# Predictions of a model fitted to DFT (not first-principles results)

RuNi2InC in P4/mmm
functional: ML-DFT-r2SCAN
lowest plasma frequency: 3.38 eV

Nb28Ga7CuIr36Au in Cmmm
functional: ML-DFT-r2SCAN
lowest plasma frequency: 2.05 eV

Sr2Ni12Si7 in P-6
functional: ML-DFT-r2SCAN
lowest plasma frequency: 2.01 eV

BaNiRhZn in R3m
functional: ML-DFT-r2SCAN
lowest plasma frequency: 2.08 eV

Y3Ge2 in R-3
functional: ML-DFT-r2SCAN
lowest plasma frequency: 1.18 eV

Ni5Cu in Cmmm
functional: ML-DFT-r2SCAN
lowest plasma frequency: 5.94 eV

Zr2Pd5Sb2 in P4/mmm
functional: ML-DFT-r2SCAN
lowest plasma frequency: 2.63 eV

NiAuSi2 in Immm
functional: ML-r2SCAN+rVV10
lowest plasma frequency: 3.59 eV

Zr4BiP2 in Cmcm
functional: ML-r2SCAN+rVV10
lowest plasma frequency: 1.98 eV

Er2CuRu3 in R-3m
functional: ML-DFT-r2SCAN
lowest plasma frequency: 3.39 eV

MnFeCo2BPt6 in Amm2
functional: ML-DFT-r2SCAN
lowest plasma frequency: 3.62 eV

Mg3Pt2Ag in Aea2
functional: ML-DFT-r2SCAN
lowest plasma frequency: 5.58 eV

Nb4SiPN2 in P-6m2
functional: ML-DFT-r2SCAN
lowest plasma frequency: 3.68 eV

Ti2FeNiIr2Mg2 in P-4m2
functional: ML-DFT-r2SCAN
lowest plasma frequency: 2.96 eV

VPdAu in Ama2
functional: ML-DFT-r2SCAN
lowest plasma frequency: 2.16 eV

Ca2Cu3AgAl4 in C2
functional: ML-DFT-r2SCAN
lowest plasma frequency: 4.66 eV

In3Ga3Ag2Pt8N4 in Pmm2
functional: ML-DFT-r2SCAN
lowest plasma frequency: 1.59 eV

ZrAl2Ni2Sn in Cmcm
functional: ML-DFT-r2SCAN
lowest plasma frequency: 2.77 eV

Ca3Hf3Mg4Al4Bi4 in C2/m
functional: ML-DFT-r2SCAN
lowest plasma frequency: 1.34 eV

Ba2GdAg4Ge2Pt4 in P-31m
functional: ML-DFT-r2SCAN
lowest plasma frequency: 1.93 eV

ordered Ba0.5Ca0.5Pt4Bi in P6/mmm
functional: ML-DFT-r2SCAN
lowest plasma frequency: 2.67 eV

Ti2Mo4In3C3 in C2/c
functional: ML-DFT-r2SCAN
lowest plasma frequency: 1.79 eV

La4O2N5 in C2/m
functional: ML-DFT-r2SCAN
lowest plasma frequency: 0.51 eV

CaFeRuGe2 in I-4m2
functional: ML-DFT-r2SCAN
lowest plasma frequency: 2.83 eV

Mn12Ga3Cu8Si6 in Pm
functional: ML-DFT-r2SCAN
lowest plasma frequency: 1.58 eV

Zr2Ni3Al in P63/mmc
functional: ML-DFT-r2SCAN
lowest plasma frequency: 2.74 eV

BaLa4Hf2 in P21/m
functional: ML-DFT-r2SCAN
lowest plasma frequency: 1.66 eV

F2In5Mg4 in Fmmm
functional: ML-DFT-r2SCAN
lowest plasma frequency: 3.54 eV

Pd3In4Pt2 in C2/m
functional: ML-DFT-r2SCAN
lowest plasma frequency: 4.94 eV

Y2Ni2Ge in Immm
functional: ML-DFT-r2SCAN
lowest plasma frequency: 2.60 eV

La2Au4GaAl3 in P-4m2
functional: ML-DFT-r2SCAN
lowest plasma frequency: 3.50 eV

Ti4SbBi2 in I4/mmm
functional: ML-DFT-r2SCAN
lowest plasma frequency: 1.50 eV